## scandium (0001)/ThH2-structured diplatinum silicide (100)
ML-r²SCAN+rVV10 results
remark: this method failed a lab check
Wad (capped at 2γ_metal): 3.09 J m⁻²

## osmium (0001)/fluorite-structured lead fluoride (110)
ML-r²SCAN+rVV10 results
remark: this method failed a lab check
Wad (capped at 2γ_metal): 0.77 J m⁻²

## TiN(001) on LaAlO3(10−14) (rhombohedral perovskite structure)
ML-r²SCAN+rVV10 results
remark: this method failed a lab check
Wad (capped at 2γ_metal): 1.14 J m⁻²

## antimony (0001)/Ti-ended Mn5Si3-structured pentatitanium trisilicide (10−11)
ML-r²SCAN+rVV10 results
remark: this method failed a lab check
Wad (capped at 2γ_metal): 0.60 J m⁻²

## platinum (111)/titanium dioxide (100) (rutile type)
ML-r²SCAN+rVV10 results
remark: this method failed a lab check
Wad (capped at 2γ_metal): 0.67 J m⁻²

## tungsten (110)/Sr-ended orthorhombic perovskite-structured strontium hafnate (101)
ML-r²SCAN+rVV10 results
remark: this method failed a lab check
Wad (capped at 2γ_metal): 1.25 J m⁻²

## copper (001)/scheelite-structured YLF (101)
ML-r²SCAN+rVV10 results
remark: this method failed a lab check
Wad (capped at 2γ_metal): 0.480 J m⁻²

## gold (001)/X1 oxyorthosilicate-structured lanthanum oxyorthosilicate (100)
ML-r²SCAN+rVV10 results
remark: this method failed a lab check
Wad (capped at 2γ_metal): 0.85 J m⁻²